Within ML-r2SCAN+U, Al3MnLi3O7 (space group R3m) is found to have a modulus of rigidity (G) of 92 GPa.